Estimated by a model fitted to DFT

Formula, Theory, Remark, Work of separation [J/m²]
cubic LaNi2 (100) on orthorhombic HfSi2 (001), ML-predicted r2SCAN+rVV10, -, 3.08
W(110) on WSi-ended W5Si3(110) (W5Si3 structure), ML-predicted r2SCAN+rVV10, "this method has passed no lab check, and failed one on pairs that react", 5.11
cubic LaCd (110) on cubic SrHg (100), ML-predicted r2SCAN+rVV10, -, 1.53
MoSi-ended Mo3Si (001)–Ni (111) interface, ML-predicted r2SCAN+rVV10, "this method has passed no lab check, and failed one on pairs that react", 4.62
tetragonal Zr3Te (100) on B3 BeTe (100), ML-predicted r2SCAN+rVV10, this method failed a lab check: work of separation, 2
trigonal SiTe2 (01-11) on ε-GaSe (0001), ML-predicted r2SCAN+rVV10, this method failed a lab check: work of separation, 0.2
A15 Cr3Si (100) on tetragonal MgF2 (110), ML-predicted r2SCAN+rVV10, this method failed a lab check: work of separation, 0.8
tetragonal Y2BiO2 (101) on hexagonal Pm (0001), ML-predicted r2SCAN+rVV10, -, 1.74